Task: estimate the ML-r2SCAN+rVV10 result for a Cmc21 MoP2(111)/R-3m RbLuO2(0001) stack (remark: this method failed a lab check).
Answer: W_sep 0.5 J m-2

Q: What does ML-r2SCAN+rVV10 give for a Fm-3m YH2(110)/R-3c Al2O3(0001) stack (remark: this method failed a lab check)?
A: The W_sep is 1.9 J m-2.

Task: estimate the ML-r2SCAN+rVV10 result for a F-43m AlP(110)/P63/mmc MoSe2(0001) stack (remark: this method failed a lab check).
Answer: W_sep 0.3 J m-2

Task: estimate the ML-r2SCAN+rVV10 result for a P6/mmm TiB2(10-12)/P63/mmc La(0001) stack (remark: this method failed a lab check).
Answer: W_sep 3.5 J m-2

Q: What does ML-r2SCAN+rVV10 give for a R-3m TlBiS2(10-14)/Cmcm BaZnOS(010) stack (remark: this method failed a lab check)?
A: The W_sep is 0.5 J m-2.

Q: What does ML-r2SCAN+rVV10 give for a Pbcn W2C(101)/P21/c MoO2(010) stack (remark: this method failed a lab check)?
A: The W_sep is 3.0 J m-2.

Task: estimate the ML-r2SCAN+rVV10 result for a Fm-3m Li3Sb(110)/R-3m NaHoS2(10-14) stack (remark: this method failed a lab check).
Answer: W_sep 0.6 J m-2

Task: estimate the ML-r2SCAN+rVV10 result for a P63/mmc Os(0001)/F-43m ZnS(110) stack (remark: this method failed a lab check).
Answer: W_sep 2.0 J m-2

Q: What does ML-r2SCAN+rVV10 give for a P42/mnm MgF2(101)/Pmc21 AlGaN2(010) [wurtzite (10-10)] stack (remark: this method failed a lab check)?
A: The W_sep is 1.1 J m-2.

Q: What does ML-r2SCAN+rVV10 give for a P42/nmc Zn3P2(001)/P63/mmc BaAgSb(10-12) stack (remark: this method failed a lab check)?
A: The W_sep is 0.9 J m-2.

Q: What does ML-r2SCAN+rVV10 give for a P42/mnm IrO2(100)/Pnnm RuSb2(010) stack (remark: this method failed a lab check)?
A: The W_sep is 1.8 J m-2.

Task: estimate the ML-r2SCAN+rVV10 result for a Fm-3m Li2S(110)/Pnma GdAlO3(100) stack, fit 2 (remark: this method failed a lab check).
Answer: W_sep 1.4 J m-2

Task: estimate the ML-r2SCAN+rVV10 result for P42/mnm MgF2(101) on R-3m MgAl2Se4(0001) (remark: this method failed a lab check).
Answer: W_sep 0.2 J m-2

Task: estimate the ML-r2SCAN+rVV10 result for an Im-3m Ta(100)/Pm-3m YbIn(100) stack (remark: this method failed a lab check).
Answer: W_sep 2.9 J m-2

Task: estimate the ML-r2SCAN+rVV10 result for an Ibam Ba2ZnSb2(010)/I-42d CuInTe2(001) stack, fit 2 (remark: this method failed a lab check).
Answer: W_sep 0.8 J m-2

Task: estimate the ML-r2SCAN+rVV10 result for a Fm-3m Mg2Si(111)/Pm-3m ZrRh3(100) stack (remark: this method failed a lab check).
Answer: W_sep 3.3 J m-2